A fitted model's guesses (not first-principles results).

crystal & space group & case & method & remark & result \\
\hline
Tb4Fe3Si7 & No. 148 & - & ML-r2SCAN & - & resistivity at 300 K 139 μΩ cm \\
ScWO4Cl & P4/nmm & (001) surface, from the bulk band edges & ML-r²SCAN+U & - & ionization potential 8.70 eV \\
Al2O3–SiO2–SrO glass (43.9 mol% Al2O3, 41.7 mol% SiO2, 14.4 mol% SrO) & - & - & ML-r²SCAN+rVV10 & a learned potential made the glass & formation energy -3.16 eV/atom \\
Rb3YNp2Te6(1 1 -2) & No. 12 & - & ML-r²SCAN+rVV10 & - & surface energy 0.40 J/m2 \\
Ra2Ta6O15(SeO3)2 & No. 26 & - & ML-r2SCAN & without LO-TO splitting & highest zone-center phonon 1003 cm-1 \\
Fe5Hg3(0 0 1) & No. 123 & - & ML-r2SCAN & - & surface energy 0.68 J/m2 \\
Na3Bi(BO3)2 & P21/c & (001) surface & ML-r2SCAN & - & surface energy 0.49 J/m2 \\
Ca2GeP2(0 0 1) & No. 14 & from the bulk band edges & ML-HSE06 & - & ionization potential 3.97 eV \\
SnS2 & No. 164 & Ni-on-Sn substitution (Ni_Sn) & ML-r²SCAN+rVV10 with HSE06 band edges & further charges may be stable & transition level above valence band (0/-1) 1.76 eV \\
junction between BaHfxTi1−xO3 (x = 0.25) and LaScO3, strained to K0.5Ag0.5TaO3 (001) & - & - & an ML model of a dielectric-dependent hybrid with spin–orbit coupling & this method failed a lab check & electron barrier from the first layer into the second 2.81 eV \\
Cu13Sn2Br24(10-10) & No. 147 & - & ML-r2SCAN & - & surface energy 0.08 J/m2 \\
jeremejevite (Al6(BO3)5F3) & - & - & ML-r2SCAN & - & formation energy -3.11 eV/atom \\